According to ML-r2SCAN, Zn5Ge3 [P63/mcm] has a phonon free energy Fph(1000 K) of -471 meV/atom. According to ML-r2SCAN, tetragonal ordered Zn0.5Cd0.5S [No. 122] has a phonon free energy Fph(1000 K) of -382 meV/atom. According to ML-r2SCAN+rVV10, orthorhombic LaCl3 (lanthanum chloride) [No. 63] has a phonon free energy Fph(1000 K) of -407 meV/atom. At the ML-r2SCAN level, monoclinic Co3O13Ru3Sr2 [No. 14] shows a phonon free energy Fph(1000 K) of -222 meV/atom. According to ML-r2SCAN+rVV10, monoclinic ScSrTe4Y [No. 10] has a phonon free energy Fph(1000 K) of -491 meV/atom. According to ML-r2SCAN, BeSn2SF8 [P-1] has a phonon free energy Fph(1000 K) of -298 meV/atom. At the ML-r2SCAN level, orthorhombic BiIn3O6 [No. 65] shows a phonon free energy Fph(1000 K) of -278 meV/atom. According to ML-r2SCAN, triclinic Ba2NdO6Sb [No. 2] has a phonon free energy Fph(1000 K) of -296 meV/atom. At the ML-r2SCAN level, cubic CuIn4MnSe8 [No. 216] shows a phonon free energy Fph(1000 K) of -459 meV/atom. According to ML-r2SCAN, tetragonal CoO4RhZn [No. 91] has a phonon free energy Fph(1000 K) of -178 meV/atom. At the ML-r2SCAN+rVV10 level, rhombohedral ordered Sn0.9375Ge0.0625S2 [No. 166] shows a phonon free energy Fph(1000 K) of -343 meV/atom. At the ML-r2SCAN level, ZnSnGe2O6 [C2/c] shows a phonon free energy Fph(1000 K) of -249 meV/atom. At the ML-r2SCAN level, trigonal MgO6S2 [No. 162] shows a phonon free energy Fph(1000 K) of -142 meV/atom. At the ML-r2SCAN+rVV10 level, Cu2HgSnSSe3 [Cm] shows a phonon free energy Fph(1000 K) of -464 meV/atom. At the ML-r2SCAN level, ZnGe(NbO4)2 [C2/m] shows a phonon free energy Fph(1000 K) of -197 meV/atom. At the ML-r2SCAN+U level, triclinic AlMn2O6Zn [No. 1] shows a phonon free energy Fph(1000 K) of -170 meV/atom.